ML-r2SCAN+rVV10 gives Cs4SnI6 (R-3c) a Debye temperature of 114 K.

ML-r²SCAN predicts that SrPd4P12 (Im-3) has a Debye temperature of 383 K.

ML-r2SCAN+rVV10 gives CdAlSiAs3 (P31) a Debye temperature of 325 K.

ML-r²SCAN gives La2Sm2SnGe7 (P-3) a Debye temperature of 257 K.

ML-r²SCAN gives Ba2La(BO3)2Br (P21/m) a Debye temperature of 294 K.

ML-r²SCAN gives Sn5PtAu2O (Cmc21) a Debye temperature of 179 K.

ML-r²SCAN gives Sr12Zn5In (Immm) a Debye temperature of 174 K.

ML-r2SCAN+U predicts that VCu6Sn2Ru3O12 (P-6m2) has a Debye temperature of 398 K.

ML-r²SCAN gives TlRuF6 (R-3m) a Debye temperature of 160 K.

ML-r²SCAN gives Cr3GeB (Cmcm) a Debye temperature of 550 K.

ML-r2SCAN+rVV10 predicts that GeSbTe2 (R3m) has a Debye temperature of 159 K.

ML-r²SCAN gives ZrKGa2 (Cmcm) a Debye temperature of 243 K.